# Estimates from a network trained on simulations (not simulated directly)

[ML-r2SCAN] orthorhombic YGa2N3 (space group Cmc21): effective mass of holes in the c direction = 1.53 m_e
[ML-r2SCAN+rVV10] In(101) on CuAlO2(01−12) (delafossite structure) (remark: this method failed a lab check): contact angle = 71 deg
[ML-r2SCAN] Ni4Ge3Se (space group P-3m1): imaginary part of the interband dielectric function at 1.5 eV = 20.5
[ML-r2SCAN+rVV10] triclinic Al4InSbAs8 (space group P-1): elastic stiffness constant C44 = 30.9 GPa